Values estimated by a neural network for known or invented materials (not simulated directly):

[ML-r2SCAN] Sn2Cu2AsP3 [No. 119]: bulk modulus K = 77 GPa
[ML-r2SCAN] Li6TaHf [No. 38]: bulk modulus K = 31 GPa
[ML-r2SCAN] AgMg3C4O12 [No. 5]: bulk modulus K = 109 GPa
[ML-PBEsol] Ta2ZnO5 [No. 14]: bulk modulus K = 176 GPa
[ML-r2SCAN+U] perovskite sodium magnesium trifluoride [No. 62]: bulk modulus K = 78 GPa
[ML-r2SCAN+rVV10] Ce3Bi2S [P-3m1]: bulk modulus K = 55 GPa
[ML-r2SCAN] W2PdB [No. 86]: bulk modulus K = 289 GPa
[ML-r2SCAN] Ru3Bi3Zr2O2 [No. 25]: bulk modulus K = 91 GPa